Throughout this document, values are a machine-learned model's estimates of what the named functional would produce, not calculations or measurements. Some random noise has been added.

The short answer is that the ML-HSE06 incremental interstitial binding energy for the defect in Si made by adding the Al interstitial to the dopant-decorated vacancy GeV (remark: all defects neutral) is about 6.4 eV.
System: a vacancy whose nearest neighbours include one In and three Bi in Ge (Fd-3m); functional: ML-HSE06; total neutral-cluster binding energy: about 5.42 eV.
For SiGe (F-43m) with a single Mg atom replacing Si sitting right next to one Ca atom in place of a host Si atom (remark: all defects neutral), the pair binding energy expected from ML-HSE06 is 0.91 eV.
The entry for Ge (Fd-3m) containing Ru at an interstitial site attached to a complex of one vacancy and one Mg on adjoining lattice sites records the ML-HSE06 trap binding energy (last interstitial only, all species neutral, positive if trapped) as about 2.5 eV.
Question: For the vacancy-centred P2Ga2V cluster in Ge (Fd-3m), what is the total association energy (energy released when the vacancy and all dopants come together, all species neutral) in ML-HSE06? Answer: 3.6 eV.
In the case of the nearest-neighbour pair of an extra H atom between lattice sites and substitutional Ca on the Ge site in germanium, the binding energy (drop in energy from two distant neutral defects to one neutral pair) from ML-HSE06 is 2.0 eV.
Within the ML-HSE06 approximation, the defect-pair binding energy for the nearest-neighbour configuration of the Fe_i defect and a substitutional Ti atom in silicon (remark: all defects neutral) takes the value about 1.7 eV.
